{"compound": "Na2HgO2(001) [I4/mmm]/Zn3P2(001) [P4_2/nmc] junction", "method": "ML-r2SCAN+rVV10", "remark": "this method failed a lab check", "W_sep [J/m2]": 0.7}
{"compound": "Bi2S3(100) [Pnma]/ZrW2(111) [Fd-3m] junction", "method": "ML-r2SCAN+rVV10", "remark": "this method failed a lab check", "W_sep [J/m2]": 3.4}
{"compound": "R-3m TlBiTe2(01-12) on P21/c La2Si2O7(001)", "method": "ML-r2SCAN+rVV10", "remark": "this method failed a lab check", "W_sep [J/m2]": 0.6}
{"compound": "Ta5Ge3(110) [I4/mcm]/CuInS2(110) [I-42d] junction", "method": "ML-r2SCAN+rVV10", "remark": "this method failed a lab check", "W_sep [J/m2]": 2.7}
{"compound": "ZrCoBi(110) [F-43m]/NbP(101) [I4_1md] junction", "method": "ML-r2SCAN+rVV10", "remark": "this method failed a lab check", "W_sep [J/m2]": 3.0}
{"compound": "Zr(0001) [P6_3/mmc]/Sb2S3(100) [Pnma] junction", "method": "ML-r2SCAN+rVV10", "remark": "this method failed a lab check", "W_sep [J/m2]": 3.3}
{"compound": "NaLuS2(10-14) [R-3m]/CdS(11-20) [P6_3mc] junction", "method": "ML-r2SCAN+rVV10", "remark": "this method failed a lab check", "W_sep [J/m2]": 0.6}
{"compound": "YSi(111) [Cmcm]/MoTe2(0001) [P6_3/mmc] junction", "method": "ML-r2SCAN+rVV10", "remark": "this method failed a lab check", "W_sep [J/m2]": 0.6}
{"compound": "Ti2GaN(0001) [P6_3/mmc]/MnIr(110) [P4/mmm] junction", "method": "ML-r2SCAN+rVV10", "remark": "this method failed a lab check", "W_sep [J/m2]": 5.6}
{"compound": "P-3m1 Sc2C(0001) on Pnma Cs2S(100)", "method": "ML-r2SCAN+rVV10", "remark": "this method failed a lab check", "W_sep [J/m2]": 0.2}
{"compound": "InN(10-10) [P6_3mc]/Hf2Ge(112) [I4/mcm] junction", "method": "ML-r2SCAN+rVV10", "remark": "this method failed a lab check", "W_sep [J/m2]": 3.4}
{"compound": "Pt2Ge(10-10) [P-62m]/SrTiO3(100) [Pm-3m] junction", "method": "ML-r2SCAN+rVV10", "remark": "this method failed a lab check", "W_sep [J/m2]": 1.4}